Every entry in this file is a machine-learned estimate of what the listed functional would return, not a calculated or measured result. Some random noise has been added.

Estimated binding energy for neutral pair from neutral constituents (positive = bound) for a pair made of bromine incorporated on the oxygen sublattice and sulfur incorporated on the oxygen sublattice (Br_O–S_O) in alpha-Al2O3 (estimated HSE06): 0.1 eV.
If estimated HSE06 is used for one N atom in place of a host Se atom and an adsorbed Ni atom in adjacent positions in the WSe2 monolayer lattice, the resulting neutral-state binding energy is 2.42 eV.
The binding energy (neutral pair from neutral constituents, energy cost of separating the pair) obtained with estimated HSE06 for the H-Zr pair (H_O–Zr_In) in bixbyite indium oxide (Ia-3, No. 206) is 0.51 eV.
Note on the (N_As + Be_Al) complex in aluminium arsenide (AlAs): binding energy (neutral pair from neutral constituents, positive = bound) with estimated HSE06 is -0.21 eV.
The table lists the estimated HSE06 binding energy (positive if they attract) (between neutral defects) for a Cl–Nb defect pair (Cl$_{O}$–Nb$_{i}$) in tetragonal germanium dioxide as about -0.4 eV.
The estimated HSE06 result for the complex binding energy for neutral pair from neutral constituents (energy cost of separating the pair) of O_Te-Co_i in cadmium(II) telluride is about 0.78 eV.
Estimated HSE06 puts the binding energy (positive if they attract) (between neutral defects) for interstitial Hf next to interstitial Li in wurtzite AlN (P63mc) at 0.19 eV.
The table lists the estimated HSE06 pair binding energy (neutral defects, isolated defects minus complex) for Ba on Ga's site next to Zn on In's site in CuAu-I ordered InGaAs2 (P-4m2, an ordered alloy) as 0.3 eV.
The binding energy (positive if they attract) (between neutral defects) that estimated HSE06 assigns to the Ta-Sc pair (Ta_Al–Scᵢ) in aluminum arsenide (AlAs) is 0.7 eV.
For Ru on the Mo sublattice as a nearest neighbour of one Mo atom adsorbed on the sheet in MoSe2 monolayer (remark: all defects neutral), the estimated HSE06 defect-defect binding energy is 2.6 eV.
For the binding energy (positive if bound) for neutral defects for $\mathrm{v_{Be}}$-$\mathrm{Ga_{Be}}$ in bromellite (beryllium monoxide), the estimated HSE06 value is 6.99 eV.
In the case of the P–Zr complex (P_Se–Zr_i) in zinc-blende ZnSe, the E_b for neutral pair from neutral constituents (positive means attraction) from estimated HSE06 is about 3.23 eV.
